Estimated by a model fitted to DFT

Crystal & Symmetry & System & Method & Result \\
\hline
wurtzite AlN & - & As_N-B_Al complex & surrogate HSE06 & fixed-charge binding energy (q = +1) 1.4 eV \\
polar orthorhombic HfO2 & - & chromium atom at an interstitial site beside silicon at a hafnium site & ML-HSE06 & reaction energy gain for Si_Hf(-2) + Cr_i(-1) → Si_Hf–Cr_i(-3) 1.05 eV \\
bulk 2H-WS2 & - & nearest-neighbor pair of a H_i interstitial and Y in place of one W atom & ML-estimated HSE06 & binding energy for Y_W(-2) + H_i(+1) → Y_W–H_i(-1) 1.57 eV \\
monoclinic ZrO2 & - & silicon in place of one zirconium atom beside sodium at a zirconium site & ML-estimated HSE06 & neutral-state association energy 1.9 eV \\
fluorite CaF2 & - & extra Be atom between lattice sites with N occupying one F site as its nearest neighbour & ML-predicted HSE06 & binding energy associated with N_F(-2) + Be_i(0) → N_F–Be_i(-2) 0.4 eV \\
4H-SiC & - & In_C-F_i complex & ML-estimated HSE06 & binding energy for E_F pinned at the conduction band's bottom 0.09 eV \\
litharge-type SnO & - & Al on Sn's site next to interstitial F & estimated HSE06 & binding energy of the complex formed via Al_Sn(+1) + F_i(-1) → Al_Sn–F_i(0) 0.63 eV \\
periclase (MgO) & - & Ge on Mg's site next to P on Mg's site & ML-estimated HSE06 & equilibrium binding energy at the valence band's top -1.64 eV \\
zinc-blende ZnSe & - & substitutional indium on the zinc sublattice paired with a missing selenium atom & surrogate HSE06 & pair binding energy at total charge +3 -0.8 eV \\
cubic In2O3 & - & interstitial Co atom and the Br_O substitutional defect side by side & ML-estimated HSE06 & energy lowering upon pairing, Br_O(+1) + Co_i(+1) → Br_O–Co_i(+2) -0.37 eV \\
cubic diamond (C) & - & K on C's site next to Si on C's site & ML-estimated HSE06 & binding energy associated with K_C(-1) + Si_C(0) → K_C–Si_C(-1) 1.9 eV \\
2H-WSe2 & P63/mmc & interstitial H paired with an extra, interstitial Mn atom & ML-HSE06 & binding energy (positive if they attract) (H_i(+1) + Mn_i(+1) → H_i–Mn_i(+2)) 0.18 eV \\
β-Si3N4 & - & nearest-neighbor pair of an O_i interstitial and Al on the Si site & surrogate HSE06 & equilibrium binding energy at the conduction band's bottom -0.82 eV \\
α-Al2O3 & R-3c & extra, interstitial Cu atom beside a Na_Al substitution & ML-predicted HSE06 & binding energy when E_F lies at the conduction band's bottom -0.03 eV \\
beta-Ga2O3 & C2/m & Fe_i-Ni_i pair & surrogate HSE06 & pair binding energy at total charge +4 -1.19 eV \\
SiGe, ordered as zinc blende (the real alloy is random) & - & complex of magnesium at a silicon site and a tin atom occupying a germanium site & ML-HSE06 & binding energy (positive if they attract) (between neutral defects) 0.32 eV \\
rhombohedral perovskite LaAlO3 & - & Lu_Al-Na_i pair & surrogate HSE06 & binding energy for E_F pinned at the valence band's top 0.03 eV \\
cubic Y2O3 & - & complex of Al replacing an Y atom and substitutional Na on the Y sublattice & surrogate HSE06 & binding energy in the neutral charge state 1.26 eV \\
zinc-blende BAs & - & nearest-neighbor pair of Ta substituting for B and K at a B site & ML-predicted HSE06 & neutral-state association energy 1.62 eV \\
zinc-blende ZnTe & - & first-neighbour pair formed by the V_Zn defect and Mg at a site normally held by Zn & estimated HSE06 & binding energy associated with Mg_Zn(0) + v_Zn(0) → Mg_Zn–v_Zn(0) 0.21 eV \\
B4 ZnO & - & one Mg atom in place of a host Zn atom directly beside substitutional Mg on the Zn site & ML-predicted HSE06 & fixed-charge binding energy (q = 0) -0.01 eV \\
rutile SnO2 & P42/mnm & Si_Sn-V_Sn complex & surrogate HSE06 & energy released by the reaction Si_Sn(0) + v_Sn(-4) → Si_Sn–v_Sn(-4) 0.82 eV \\
wurtzite GaN & - & nearest-neighbour configuration of C occupying one N site and an extra F atom between lattice sites & ML-predicted HSE06 & binding energy when E_F lies at the valence band's top 3.24 eV \\
zinc-blende GaAs & F-43m & substitutional Zr on the Ga site in the first coordination shell of the C_As substitutional defect & ML-predicted HSE06 & charge-conserving binding energy for C_As(-1) + Zr_Ga(+1) → C_As–Zr_Ga(0) 0.49 eV \\